ML-r2SCAN+rVV10 with HSE06 band edges gives P21/m Nb2Se3(10-1) on F-43m GaP(110) (remark: this method failed a lab check) a φ<sub>Bn</sub> of 1.32 eV.
ML-r2SCAN+rVV10 with HSE06 band edges gives NbSb<sub>2</sub> (10-1)/Ga<sub>5</sub>C<sub>3</sub>N (0001) (P6<sub>3</sub>/mmc) (remark: this method failed a lab check) a φ<sub>Bn</sub> of 1.13 eV.
ML-r2SCAN+rVV10 with HSE06 band edges gives Fe<sub>3</sub>Si (111)/YTaO<sub>4</sub> (001) (remark: this method failed a lab check) a φ<sub>Bn</sub> of 1.24 eV.
ML-r2SCAN+rVV10 with HSE06 band edges gives Ti<sub>2</sub>O<sub>3</sub> (11-20)/BaBr<sub>2</sub> (001) (remark: this method failed a lab check) a φ<sub>Bn</sub> of 1.41 eV.
ML-r2SCAN+rVV10 with HSE06 band edges gives Ag<sub>3</sub>Sn (100)/Ca<sub>2</sub>ZnN<sub>2</sub> (001) (remark: this method failed a lab check) a φ<sub>Bn</sub> of 1.03 eV.
ML-r2SCAN+rVV10 with HSE06 band edges gives RhTe (10-10)/CuAlTe<sub>2</sub> (001) (remark: this method failed a lab check) a φ<sub>Bn</sub> of 1.47 eV.
ML-r2SCAN+rVV10 with HSE06 band edges predicts that SrMg (111)/PtF<sub>4</sub> (100) (remark: this method failed a lab check) has a φ<sub>Bn</sub> of 1.13 eV.
ML-r2SCAN+rVV10 with HSE06 band edges predicts that Fm-3m Cu(111) on Fm-3m KI(100) (remark: this method failed a lab check) has a φ<sub>Bn</sub> of 1.82 eV.
ML-r2SCAN+rVV10 with HSE06 band edges gives YGa<sub>2</sub> (0001)/Bi<sub>2</sub>Se<sub>3</sub> (0001) (remark: this method failed a lab check) a φ<sub>Bn</sub> of -0.78 eV.
ML-r2SCAN+rVV10 with HSE06 band edges predicts that TiTc (110)/ZnAl<sub>2</sub>O<sub>4</sub> (110) (remark: this method failed a lab check) has a φ<sub>Bn</sub> of 2.28 eV.
ML-r2SCAN+rVV10 with HSE06 band edges gives Pd (110)/UO<sub>3</sub> (110) (remark: this method failed a lab check) a φ<sub>Bn</sub> of 0.51 eV.
ML-r2SCAN+rVV10 with HSE06 band edges predicts that P-3m1 PtSe2(0001) on P21/c La2Si2O7(011) (remark: this method failed a lab check) has a φ<sub>Bn</sub> of 5.45 eV.